Estimated by a model fitted to DFT

Task: estimate the ML-predicted r2SCAN+rVV10 result for MgGeAs₂(100)/InS(101).
Answer: work of separation 0.83 J/m²

Task: estimate the ML-predicted r2SCAN+rVV10 result for TaN(10-11) [P-62m]/SrTe(100) (remark: this method failed a lab check: work of separation).
Answer: work of separation 1.13 J/m²

Task: estimate the ML-predicted r2SCAN+rVV10 result for Cu₃Sn(100)/CoSi₂(111).
Answer: work of separation 2.4 J/m²

Q: What does ML-predicted r2SCAN+rVV10 give for TiGa₃(112)/CuBS₂(101) (remark: this method failed a lab check: work of separation)?
A: The work of separation is 1.58 J/m².

Q: What does ML-predicted r2SCAN+rVV10 give for Fm-3m TiC(100) on Pnma Ru2Si(001)?
A: The work of separation is 2.88 J/m².

Task: estimate the ML-predicted r2SCAN+rVV10 result for Li₃As(0001)/SnSe₂(0001).
Answer: work of separation 0.53 J/m²

Task: estimate the ML-predicted r2SCAN+rVV10 result for fcc Co(100)/In₂Se₃(10-10) (remark: this method failed a lab check: work of separation).
Answer: work of separation 1.94 J/m²

Q: What does ML-predicted r2SCAN+rVV10 give for NbIr₃(110)/Pt(111)?
A: The work of separation is 4.88 J/m².

Task: estimate the ML-predicted r2SCAN+rVV10 result for Ta₅Si₃(110)/CrB₄(001).
Answer: work of separation 4.59 J/m²

Q: What does ML-predicted r2SCAN+rVV10 give for I4/mmm Bi2O2Te(103) on R-3m TlBiS2(10-14)?
A: The work of separation is 0.74 J/m².

Q: What does ML-predicted r2SCAN+rVV10 give for PdCoO₂(01-15)/ilmenite-type CaSnO₃(0001) (remark: this method failed a lab check: work of separation)?
A: The work of separation is 1.32 J/m².

Task: estimate the ML-predicted r2SCAN+rVV10 result for CuPd(110) on SiC(10−10) (4H structure) (remark: this method failed its lab check).
Answer: work of separation 3.14 J/m²

Task: estimate the ML-predicted r2SCAN+rVV10 result for bcc W(110)/MoN(10-10).
Answer: work of separation 4.77 J/m²

Task: estimate the ML-predicted r2SCAN+rVV10 result for TiC(100)/BaAg₅(10-10).
Answer: work of separation 1.32 J/m²

Q: What does ML-predicted r2SCAN+rVV10 give for GaSb(110)/FeGa₃(101)?
A: The work of separation is 1.73 J/m².

Q: What does ML-predicted r2SCAN+rVV10 give for Ti(0001) on ZnF₂(110) (rutile structure) (remark: this method failed a lab check: a work of adhesion's change between two substrates)?
A: The work of separation is 2.33 J/m².

Q: What does ML-predicted r2SCAN+rVV10 give for monoclinic MoO₂(10-1)/Tc(0001)?
A: The work of separation is 3.31 J/m².

Q: What does ML-predicted r2SCAN+rVV10 give for DyH₂(111)/Pd₃S(111)?
A: The work of separation is 2.65 J/m².

Task: estimate the ML-predicted r2SCAN+rVV10 result for ZrGe₂(001)/Al(111).
Answer: work of separation 1.84 J/m²

Task: estimate the ML-predicted r2SCAN+rVV10 result for F-43m LiAlGe(110) on P21 HfZrO4(001) [ferroelectric hafnia (100)].
Answer: work of separation 1.31 J/m²

Task: estimate the ML-predicted r2SCAN+rVV10 result for Ag(111) on W₅Si₃(101) (W5Si3 structure) (remark: this method has passed no lab check, and failed one on pairs that react).
Answer: work of separation 2.54 J/m²

Task: estimate the ML-predicted r2SCAN+rVV10 result for Fm-3m MgO(100) on F-43m YNiBi(100).
Answer: work of separation 0.78 J/m²

Task: estimate the ML-predicted r2SCAN+rVV10 result for Fm-3m Au(110) on P63/mmc Sr(0001).
Answer: work of separation 2.63 J/m²

Q: What does ML-predicted r2SCAN+rVV10 give for CuInSe₂(110)/SiGe(110)?
A: The work of separation is 1.85 J/m².